Rough figures, taken from calculations and perturbed at random.

What does approximate HSE06 + spin-orbit coupling give for the shift of the electron barrier of C substituting for Si on the film side of the interface between Si and amorphous Ti₀.₃₃Si₀.₆₇ (sample 1, site 12, coordinated by 4 Ti and 4 Si)? about -0.1 eV.
Evaluating the hole barrier from the first layer into the second for InAs0.75P0.25/InAs0.9375P0.0625 on GaSb(001) with approximate HSE06 + spin-orbit coupling gives about 0.0 eV.
Here the upper bound on the migration barrier (in all three dimensions) for F interstitial migration in WC-type TaN (remark: In r2SCAN a form with the displaced host atom further from the guest, or the host further rearranged, lies up to 1.2 eV below the lowest compact form) is given by approximate DFT-r2SCAN as about 4.8 eV.
For a substitutional Mg impurity at the Ti site next to a substitutional Y impurity at the Ti site in anatase (TiO₂), the metastable transition level above valence band (-1/-2) at the approximate DFT-r2SCAN level of theory is about 1.35 eV.
Approximate DFT-HSE06 | a substitutional Zr impurity at the Y site next to an O vacancy in bixbyite Y₂O₃ | binding energy (positive if they attract) (Fermi level at mid-gap) | -0.1 eV
In the case of a substitutional Al impurity at the Si site next to a substitutional Sn impurity at the Si site in low quartz (SiO₂), the transition level below conduction band (+1/0) from approximate DFT-HSE06 is 7.68 eV.
Turning to Ga interstitial migration in rutile GeO₂ (+3 charge state), the approximate DFT-r2SCAN migration barrier (along [0 0 1]) amounts to 0.6 eV.
The segregation energy (from the interior of Ge) obtained with approximate DFT-r2SCAN for Na_i at the Ge/Si(111) heterointerface (1.95×10¹⁴ per cm²) is about -0.05 eV.
Modelling Be on Al's site next to a vacancy of Al in zinc-blende AlAs (F-43m) (remark: Be_Al–v_Al can rearrange into a lower defect) with approximate DFT-r2SCAN, one finds that the transition level above valence band (-2/-3) is about 0.87 eV.
The approximate r2SCAN+rVV10 with HSE06 band edges number for the valence offset (film less substrate) of tetragonal BaO₂(001) grown on monoclinic Ta₂O₅(110) is 0.34 eV.
Note that the approximate r2SCAN+rVV10 with HSE06 band edges hole barrier from the lower sheet into the upper for a vertical WSeS/Sb₂Te₃ heterostructure of monolayers (remark: this method failed a lab check: barrier for holes) is 1.3 eV.
The top of the highest hop in which the guest moves obtained with approximate DFT-r2SCAN for Ge migration by the vacancy mechanism in NiSi (Pnma, orthorhombic, on Si's site, paired with a vacancy of Si) is about 1.17 eV.
